# Machine-learning estimates for possibly hypothetical materials

Formula & Symmetry & System & Method & Remark & Result \\
\hline
Pd$_{8}$AlGe$_{2}$ & Immm & neutral V$_{Pd}$ center, μ_Pd at the Pd-rich limit & ML-r2SCAN meta-GGA & - & E$_{f}$ 1.1 eV \\
orthorhombic Ca$_{2}$Si(001) on rhombohedral ZnPtF$_{6}$(01-12) & - & - & ML-r²SCAN+rVV10 & this method failed a lab check & W$_{sep}$ 3.9 J m-2 \\
Hf4C3N & R-3m & (11-20) surface & ML-r2SCAN meta-GGA & - & specific surface energy 2.7 J m-2 \\
Cs$_{2}$NaCrMoF$_{10}$ & R3 & - & ML-r²SCAN+U & - & effective hole mass 34 m0 \\
amorphous tin silicon indium oxide (Sn$_{0.47}$Si$_{0.32}$In$_{0.21}$O$_{1.895}$) & - & - & ML-r²SCAN+rVV10 & a learned potential made the glass & modulus of elasticity 97 GPa \\
Pt3Si on amorphous Al2O3 with 2 O/nm² between them & - & - & ML-r2SCAN meta-GGA & a learned potential made the glass; this method failed a lab check & EWF 5.5 eV \\
TiSi5O12 & C2 & - & ML-r2SCAN meta-GGA & - & ε$_{∞}$ 2.5 \\
Al$_{0.7}$Pr$_{0.3}$O$_{1.5}$/monolayer WS$_{2}$ stack & - & - & ML-r²SCAN with hybrid band edges & a learned potential made the glass; this method failed a lab check; 4f levels left out & electron barrier height 2.6 eV \\
hafnium (Hf) & P6$_{3}$/mmc & single vanadium impurity atom & ML-r2SCAN meta-GGA & - & ΔH$_{sol}$ (elemental solute reference) 0.6 eV \\
NbNi3 on Ga2AsP(110) & - & - & ML-r2SCAN meta-GGA & - & specific interfacial energy 0.8 J m-2 \\
amorphous In90Hf10 oxide & - & - & ML-r2SCAN meta-GGA & a learned potential made the glass & DC dielectric constant 17 \\
F-43m GaSb(110) on Pna21 MgGeN2(010) & - & - & ML-r²SCAN+rVV10 with HSE06 band edges & - & valence band offset ΔE$_{v}$ (positive if lower in the substrate) 2.3 eV \\
CaIr$_{4}$Ge$_{6}$(111) surface & I-42m & - & ML-RPBE & - & E$_{ads}$(O) from RPBE -0.1 eV \\
Lu$_{5}$Si$_{3}$ on top of Si(110) & - & - & ML-r²SCAN with HSE06 band edges & this method failed a lab check & Schottky barrier Φ$_{n}$ 0.3 eV \\
AgP$_{15}$ & P-1 & O$_{P}$ center, under the most favorable growth conditions for the defect & ML-r²SCAN+rVV10 with HSE06 band edges & further charges may be stable & defect formation enthalpy with the Fermi energy at midgap 1.6 eV \\
glassy SiTiO$_x$ (Si:Ti = 98:2) & - & - & ML-r²SCAN+rVV10 & a learned potential made the glass & mass density (ρ) 2.2 g cm⁻³ \\